Crystal  Symmetry  System  Theory  Remark  Result
FeMnF6  R-3m, no. 166  (11-20) surface  ML-r²SCAN+U  -  ionization potential 8.6 eV
Cs2TcF6  P-3m1, no. 164  -  ML-r²SCAN and HSE06  -  static dielectric constant 6.1
tetragonal ZrSiS(001) on a TaN(10-10) (P-6m2) substrate  -  -  ML-r²SCAN+rVV10  this method failed a lab check  work of separation 0.5 J/m²
Cu2ZnGeTe2Se2  C2, no. 5  V_{Se}, growth conditions most conducive to defect formation  ML-r²SCAN+rVV10 with HSE06 band edges  further charges may be stable  formation energy with Fermi level in mid gap 1.7 eV
LaAgSe2  P3m1, no. 156  (10-11) surface  ML-r²SCAN  -  surface energy 0.4 J/m²
Au3Zn/H-terminated diamond(100) metal-semiconductor junction  -  -  ML-r²SCAN with HSE06 band edges  this method failed a lab check  electron barrier 4.9 eV
MoIr3/CdZnTe2(001) metal-semiconductor junction  -  -  ML-r²SCAN  -  interface energy 1.5 J/m²
Al2SiRu2C4  C2, no. 5  Ru_{Si}, growth conditions most conducive to defect formation  ML-r²SCAN with HSE06 band edges  further charges may be stable  formation energy with Fermi level in mid gap 2.4 eV
Pd2MnCu  I4/mmm  -  ML-r²SCAN  -  predicted band gap 0.0 eV
hafnium (Hf)  P63/mmc, no. 194  dilute-limit Co incorporation  ML-r²SCAN  -  heat of solution from its element 1.1 eV
Ba2GaTaO6  Fm-3m  Ta on Ga's site, in the growth that favours it most  ML-r²SCAN with HSE06 band edges  further charges may be stable  formation energy with Fermi level in mid gap -1.3 eV
Ca5Ni2P6H4N16  P31m, no. 157  -  ML-r²SCAN  -  hole mass 4 m_e
Dy18Tm3Ni5S32  Cmcm, no. 63  neutral V_{Dy}, Dy-rich limit  ML-r²SCAN+rVV10  -  formation energy 4.8 eV
FeIr3Si4  P21/m  -  ML-GGA-PBEsol  -  formation energy -0.7 eV per atom
amorphous Si oxynitride with 10% N  -  -  ML-r²SCAN  a learned potential made the glass  static dielectric constant 4.2
rhombohedral LaCuO2(11-20) on a TiO2(100) (P42/mnm) substrate  -  -  ML-r²SCAN+rVV10  this method failed a lab check  work of separation 0.7 J/m²
LiPr2Bi2IrO9  P63, no. 173  -  ML-HSE06+D3  4f levels left out  predicted band gap 1.4 eV
orthorhombic Hf3AlN(001) on a kesterite Cu2ZnSnS4(001) substrate, coincidence cell 3  -  -  ML-r²SCAN+rVV10  this method failed a lab check  work of separation 3.1 J/m²
Hg3NiTe4  I-42m  -  ML-r²SCAN+rVV10  -  bulk modulus 49 GPa
MoNSeO7  P1, no. 1  (101) surface  ML-r²SCAN  -  surface energy 0.2 J/m²
KSrScSi2O7  P21/c, no. 14  (100) surface  ML-r²SCAN+rVV10  -  ionization potential 5.8 eV
amorphous B48Si41Al11 oxynitride with 23% N  -  -  ML-r²SCAN with HSE06's shift  a learned potential made the glass; this method failed a lab check  predicted Tauc gap 5.7 eV
Sc2SiS  I41/amd, no. 141  (101) surface  ML-r²SCAN  -  surface energy 1.0 J/m²
Zr4CoN2  Cmcm  -  ML-r²SCAN  -  shear modulus 113 GPa
a-La0.6Zn0.4S1.3/4H-SiC interface  -  -  ML-r²SCAN with hybrid band edges  a learned potential made the glass; this method failed a lab check  electron barrier 0.2 eV
LaSc2N3  P1, no. 1  vacancy-mediated N self-diffusion, ion charge: -3, path: the easiest  ML-HSE06 on a learned potential's paths  -  migration barrier 1.5 eV
Bi4SnS7  Cm, no. 8  vacancy-mediated Sn self-diffusion, ion charge: 2, path: the easiest  ML-HSE06 on a learned potential's paths  -  migration barrier 1.5 eV
Ho5Si3B  P63/mcm  (0001) surface  an ML model of the study of adsorption in HSE06+D4 (starting from r²SCAN+rVV10's structures)  -  adsorption energy of O by HSE06+D4 -3.0 eV
monoclinic BiVO4(010) on a kesterite Cu2ZnSnS4(100) substrate  -  -  ML-r²SCAN+rVV10  this method failed a lab check  work of separation 0.6 J/m²
Hf5Si3/Si(100) metal-semiconductor junction, with segregated C  -  -  ML-r²SCAN  -  interface energy 0.9 J/m²
CaMg5O6  C2/m  Mg vacancy, in the growth that favours it most  ML-r²SCAN with HSE06 band edges  further charges may be stable  formation energy with Fermi level in mid gap 0.0 eV
Ru2HfGe  Fm-3m, no. 225  -  ML-r²SCAN  -  hole mass 0.15 m_e